Estimates, from a fitted model

# ML-estimated static relative permittivity; ML-estimated enthalpy of formation [eV/at.]; ML-estimated bandgap [electron volts]
YbRuAsO$_6$ = 15.3 -2.1 2.10
Fe$_{0.3}$Al$_{1.7}$Mo$_3$O$_{12}$ = 7.5 -2.3 2.75
Ge$_4$Bi$_6$O$_{17}$ (space group P2/c, No. 13) = 17.5 -1.6 3.77
RbTaN$_2$ = 14.1 -1.0 2.56
CsAlNb$_2$S$_7$ (space group Pmc2$_1$, No. 26) = 16.3 -1.2 1.90
Rb$_7$Cr$_4$Cl$_{19}$ = 6.1 -1.8 2.50
HfSe$_3$O$_8$ = 17.1 -1.6 4.85
Re$_3$SC$_{10}$O$_{10}$ = 5.1 -0.64 3.09